According to ML-r2SCAN, amorphous (Al2O3)0.376(La2O3)0.224(GeO2)0.4 (remark: a learned potential made the glass) has an εs of 12.7. According to ML-r2SCAN, amorphous Si0.55Ba0.29Y0.16O1.268N0.241 (remark: a learned potential made the glass) has an εs of 10.9. According to ML-r2SCAN, amorphous Sn63As37 oxide (remark: a learned potential made the glass) has an εs of 12.4. According to ML-r2SCAN, amorphous Ge3Si33Se51S13 (at.%) (remark: a learned potential made the glass) has an εs of 6.07. At the ML-r2SCAN level, amorphous HfO1.556N0.296 (remark: a learned potential made the glass) shows an εs of 21.4. According to ML-r2SCAN, amorphous (SnO2)0.919(Al2O3)0.081 (remark: a learned potential made the glass) has an εs of 14.0. At the ML-r2SCAN level, amorphous Si97Te3 oxynitride with 18% N (remark: a learned potential made the glass) shows an εs of 4.68. According to ML-r2SCAN, amorphous H36Ti25Ni23N16 at 1.889 g/cm³ (remark: a learned potential made the glass) has an εs of 16.0. According to ML-r2SCAN, amorphous Si14Te50Ga36 (remark: a learned potential made the glass) has an εs of 13.9. At the ML-r2SCAN level, amorphous Fe75Si25 oxide (remark: a learned potential made the glass) shows an εs of 10.7. At the ML-r2SCAN level, amorphous (SiO2)0.56(ZnO)0.44 (remark: a learned potential made the glass) shows an εs of 6.79. According to ML-r2SCAN, amorphous Ge17As23Te31Se29 (at.%) (remark: a learned potential made the glass) has an εs of 15.0. At the ML-r2SCAN level, amorphous (GeO2)0.54(TiO2)0.46 (remark: a learned potential made the glass) shows an εs of 11.6. At the ML-r2SCAN level, amorphous Ta30Si38S32 (at.%) (remark: a learned potential made the glass) shows an εs of 15.8. According to ML-r2SCAN, amorphous (B2O3)0.324(TiO2)0.529(Ta2O5)0.147 (remark: a learned potential made the glass) has an εs of 13.1. At the ML-r2SCAN level, amorphous Si0.91W0.09O1.002N0.725 (remark: a learned potential made the glass) shows an εs of 6.51.